A fitted model's guesses for real and hypothetical materials

When non-crystalline Sn–Ge–Se (9 at.% Sn, 16 at.% Ge and 75 at.% Se) is calculated with ML-r2SCAN+rVV10 (remark: a learned potential made the glass), the tensile modulus is 14.8 GPa. When Zn3PtO5 [P6_3, hexagonal] is calculated with ML-r²SCAN, the electron band mass is 0.73 m₀. We ran ML-HSE on Ag5Li3Br8 [R-3m, rhombohedral] and found that its estimated band gap is 2.68 eV. We ran ML-r2SCAN+rVV10 with HSE06 band edges on Ca on Ag's site in AgAl3As2Te2 [P-4m2] (in the growth that favours it most) (remark: further charges may be stable) and found that its formation energy with the Fermi level at midgap is 1.78 eV. When Rh4Zn3Sb [I4/mmm, tetragonal] is calculated with ML-r²SCAN, the E_form is -0.52 eV per atom. We ran ML-r²SCAN on the Sc2Pd2Al(211) surface [Immm, orthorhombic] and found that its surface energy γ is 1.44 J/m². When non-crystalline LaHfSiOx (La:Hf:Si = 48:30:22) is calculated with ML-r2SCAN+rVV10 (remark: a learned potential made the glass), the tensile modulus is 92 GPa. When BaSr3Ti4Mg19 [R3, rhombohedral] is calculated with ML-r2SCAN+rVV10, the bulk modulus is 36.8 GPa. We ran an ML model of the study of a defect (r2SCAN+rVV10, against HSE06's band edges, with one trapped carrier's self-interaction removed) on Au on Se's site in Cd3Se2S [Cc] (remark: further charges may be stable) and found that its E_form (mid-gap Fermi level, growth conditions favoring the defect) is 1.62 eV. We ran ML-r2SCAN with HSE06's shift on non-crystalline AlBaOx (Al:Ba = 51:49) (remark: a learned potential made the glass; this method failed a lab check) and found that its estimated optical band gap (Tauc) is 4.86 eV. We ran ML-r2SCAN+rVV10 on a two-layer BaAlF4 slab (remark: this method failed a lab check) and found that its work of separation W_sep is 0.357 J/m². We ran ML-r2SCAN+rVV10 on K3Ra2NpO6 [C2/m] and found that its hole effective mass mh* is 19.9 m₀. When the (10-14) surface of Sr2GaTaS6 [R-3] is calculated with ML-r²SCAN, the surface energy γ is 0.42 J/m². We ran ML-r2SCAN with HSE06 band edges on Cr substituting for Nb in Sr4Nb2O9 [P6_3/m, hexagonal] (remark: further charges may be stable) and found that its E(0/1+) - E_VBM is 1.79 eV. When P-3m1 SnS2(0001) on Cmcm CaPtO3(110) is calculated with ML-r2SCAN+rVV10 with HSE06 band edges, the VBO (SnS2 relative to CaPtO3) is -0.89 eV. We ran ML-r2SCAN+rVV10 on Sr3ScTe5 [P63/mcm] and found that its bulk modulus is 39.3 GPa.